ML estimates for known or invented materials (not calculations).

[ML-r2SCAN+U] Co6O7 in C2/m, #12: modulus of elasticity in shear = 74 GPa
[ML-r2SCAN meta-GGA] Mo6TbSe4S4 in P1, #1: modulus of elasticity in shear = 39.0 GPa
[ML-r2SCAN+rVV10] Cd5SrSb4 in P-3m1, #164: modulus of elasticity in shear = 17.1 GPa
[ML-r2SCAN+rVV10] PaBiO in P4/nmm, #129: modulus of elasticity in shear = 44.5 GPa
[ML-r2SCAN+rVV10] C14H11GdN2Te11 in P-1, #2: modulus of elasticity in shear = 7.5 GPa
[ML-r2SCAN meta-GGA] Li7Al2AgB2F20 in P-3m1: modulus of elasticity in shear = 23.3 GPa
[ML-r2SCAN meta-GGA] Y2TaMo2P4Ru in P-42m, #111: modulus of elasticity in shear = 76 GPa
[ML-r2SCAN+rVV10] Sc2Si in I4/mmm, #139: modulus of elasticity in shear = 53 GPa
[ML-r2SCAN meta-GGA] CuFeAsO in P4/nmm, #129: modulus of elasticity in shear = 25.3 GPa
[ML-r2SCAN meta-GGA] Y2AsO5 in P-1, #2: modulus of elasticity in shear = 47.7 GPa
[ML-r2SCAN meta-GGA] Rh15Cu7Al8Nb21Sc2 in Cm, #8: modulus of elasticity in shear = 75 GPa
[ML-r2SCAN+rVV10] LaCsSe2 in R-3m, #166: modulus of elasticity in shear = 19.8 GPa
[ML-r2SCAN meta-GGA] SnMgLi2S4 in I-4, #82: modulus of elasticity in shear = 17.4 GPa
[ML-r2SCAN meta-GGA] Mn3YSi2 in P63/mmc, #194: modulus of elasticity in shear = 65 GPa
[ML-r2SCAN+rVV10] Zr3C2 in Fddd, #70: modulus of elasticity in shear = 115 GPa
[ML-r2SCAN meta-GGA] AgCu9Y3Dy6 in Cmcm, #63: modulus of elasticity in shear = 26.2 GPa
[ML-r2SCAN meta-GGA] MoW3V3 in Cm, #8: modulus of elasticity in shear = 91 GPa
[ML-r2SCAN meta-GGA] In3AgKCsTe6 in Aea2, #41: modulus of elasticity in shear = 9.0 GPa
[ML-r2SCAN+rVV10] CoTaSe2 in P-4m2: modulus of elasticity in shear = 26.5 GPa
[ML-r2SCAN meta-GGA] Rh7Fe7In42Be13Ce in P1, #1: modulus of elasticity in shear = 41.1 GPa
[ML-r2SCAN meta-GGA] GaHf8N4 in R-3m, #166: modulus of elasticity in shear = 98 GPa
[ML-r2SCAN meta-GGA] Cr2CoRbO8 in P-1, #2: modulus of elasticity in shear = 22.5 GPa
[ML-r2SCAN meta-GGA] IrRuWGe in I-4m2, #119: modulus of elasticity in shear = 101 GPa
[ML-r2SCAN meta-GGA] TaGeOsW2 in C2: modulus of elasticity in shear = 109 GPa
[ML-r2SCAN+rVV10] CuRhSe4 in P2/m: modulus of elasticity in shear = 32.3 GPa
[ML-r2SCAN meta-GGA] Sc4MgFr2Ge2Si6O24 in P-1, #2: modulus of elasticity in shear = 44.9 GPa
[ML-r2SCAN meta-GGA] Ta5Ge9P7 in Amm2, #38: modulus of elasticity in shear = 93 GPa
[ML-GGA-PBEsol] Be2RhMn in Fm-3m, #225: modulus of elasticity in shear = 88 GPa
[ML-r2SCAN meta-GGA] Ru7Ca6 in C2/m, #12: modulus of elasticity in shear = 27.7 GPa
[ML-r2SCAN meta-GGA] TaAlZnO5 in Cc, #9: modulus of elasticity in shear = 75 GPa
[ML-r2SCAN+rVV10] Co8Eu3Sr9Te12 in P-42m, #111: modulus of elasticity in shear = 27.1 GPa
[ML-r2SCAN meta-GGA] Ra9La2Ti12O36 in P3m1: modulus of elasticity in shear = 67 GPa